Estimated by a model fitted to DFT

When Se diffusing interstitially in fluorite-type calcium fluoride (neutral charge state) is calculated with ML-estimated r²SCAN, the migration barrier is 0.65 eV.
We ran surrogate HSE on Cd on B's site next to Sc on B's site in BN (F-43m) and found that its binding energy (positive if bound) for neutral defects is 0.29 eV.
When Mn diffusing interstitially in rhombohedral lithium tantalate (1+ charge state) is calculated with estimated r²SCAN, the migration barrier is 1.24 eV.
When Ti on Mg's site next to interstitial C in MgO (Fm-3m) is calculated with estimated HSE, the binding energy (positive if bound) for Fermi level in the middle of the gap is 1 eV.
When S diffusing interstitially in hexagonal lanthanum oxide (neutral charge state) is calculated with estimated r²SCAN, the migration barrier is 0.95 eV.
We ran estimated r²SCAN on In diffusing interstitially in β-silicon nitride (3+ charge state) and found that its migration barrier is 0.17 eV.
We ran ML-HSE on the Pd-Si pair (Pd_Si–Si_i) in silicon-I and found that its binding energy (positive if bound) for Pd_Si^{×} + Si_i^{•} → (Pd_Si–Si_i)^{•} is 2.34 eV.
When the B-Ti pair (B_Zr–Ti_Zr) in m-zirconia is calculated with surrogate HSE (remark: shallow levels aren't counted), the trap depth Ec − Et (-/2-) is 1.28 eV.
When the La-Sr pair (La_Ga–Sr_Ga) in wurtzite gallium nitride is calculated with ML-HSE, the binding energy (positive if bound) for Fermi level at the conduction band minimum is 0.06 eV.
When the Ba-W pair (Ba_Zn–W_In) in IGZO (P2/m) (compositionally ordered alloy) is calculated with ML-estimated HSE, the binding energy (positive if bound) for neutral defects is 0.11 eV.
When the Nb-K pair (Nb_Si–K_i) in low quartz (silica) is calculated with ML-estimated HSE (remark: shallow levels aren't counted), the trap level Et − Ev (0/-) is 7.33 eV.
When the vacancy-Cu pair (V_Hf–Cu_i) in m-hafnium oxide is calculated with ML-predicted HSE, the binding energy (positive if bound) for Fermi level at the host's own trapped hole's level is 0.73 eV.
When the Ta-Ta pair (Ta_Hf–Ta_Hf) in ordered Hf0.5Zr0.5O2 (Pc) (compositionally ordered alloy) is calculated with ML-estimated HSE (remark: shallow levels aren't counted), the trap level Et − Ev (3-/4-) is 5.35 eV.
When Co migration by the interstitial mechanism in GaP (F-43m) (zinc-blende, charge +3) is calculated with ML-estimated HSE, the migration barrier is 1.4 eV.
When the C-I pair (C_Si–I_Ge) in zincblende Si0.5Ge0.5 (compositionally ordered alloy) is calculated with estimated HSE, the binding energy (positive if bound) for Fermi level in the middle of the gap is 0.85 eV.
When Na on Zn's site next to Sc on Zn's site in zinc-blende ZnSe (F-43m) is calculated with ML-estimated HSE, the binding energy (positive if bound) for Fermi level at the valence band maximum is 0.4 eV.